Approximate values: calculated results with some random noise added.

The approximate DFT (r2SCAN) data give the metastable (+1/+2) charge transition level above the VBM for the Vac_{O}-Vac_{Y} complex in cubic yttrium(III) oxide (#206) (remark: the host may rearrange around v_O–v_Y(+2)) as about 0.75 eV.
Approximate DFT (r2SCAN) metastable (−2/−1) charge transition level above the VBM for the Cl_{Te}-P_{Te} complex in zinc telluride (#216) (remark: the host may rearrange around Cl_Te–P_Te(-2)): about 0.9 eV.
[approximate DFT (r2SCAN)] The metastable (+3/+4) charge transition level above the VBM for Na on Zn's site next to S on O's site in wurtzite ZnO (P63mc) is -0.37 eV.
What does approximate DFT (r2SCAN) give for the metastable (+1/+2) charge transition level above the VBM of F on O's site next to F on O's site in alpha-Al2O3 (R-3c)? about 5.82 eV.
Based on approximate hybrid DFT (HSE06), the metastable (−2/−1) charge transition level above the VBM for Si on Hf's site next to a vacancy of Hf in HfZrO4 (Pc, an ordered alloy) (remark: the host may rearrange around Si_Hf–v_Hf(-1)) is estimated at about 1.81 eV.
For the point defect Ge_{Al} in w-aluminium nitride, approximate PBE0 gives the metastable (0/+1) charge transition level above the VBM as 5.8 eV.
Here the metastable (−2/−1) charge transition level above the VBM for the Al_{Si}-Hᵢ complex in zircon-type hafnium orthosilicate is given by approximate hybrid DFT (HSE06) as 3.82 eV.
As for the Ti_{Hf}-Oᵢ complex in o-hafnium dioxide (#29), the metastable (−1/0) charge transition level above the VBM with approximate DFT (r2SCAN) comes out at 2.10 eV.
The approximate DFT (r2SCAN) result for the metastable (+1/+2) charge transition level above the VBM of the Ba_{Hf}-S_{O} complex in monoclinic hafnium dioxide (#14) is 2.25 eV.
Approximate hybrid DFT (HSE06) puts the metastable (0/+1) charge transition level above the VBM for Al on La's site next to interstitial H in hexagonal La2O3 (P-3m1) at 4.97 eV.
With exchange and correlation described by approximate PBE0, the metastable (−1/0) charge transition level above the VBM for the point defect F_{O} in wurtzite beryllia is about 7.19 eV.
Note that the approximate hybrid DFT (HSE06) metastable (+2/+3) charge transition level above the VBM for the La_{Hf}-N_{O} complex in hafnium zirconate (#7, chemically ordered alloy) is 0.86 eV.
Approximate DFT (r2SCAN) predicts the metastable (+1/+2) charge transition level above the VBM for the C_{O}-Hf_{In} complex in cubic indium sesquioxide (remark: C_O–Hf_In(+2) has rearranged away from the named sites) to be 1.96 eV.
Entry for the C_{O}-F_{O} complex in bixbyite indium sesquioxide (#206): approximate PBE0 metastable (−1/0) charge transition level above the VBM = 3.04 eV.
For the point defect O_{As} in zincblende gallium(III) arsenide (#216), the metastable (0/+1) charge transition level above the VBM expected from approximate DFT (r2SCAN) is about 0.98 eV.
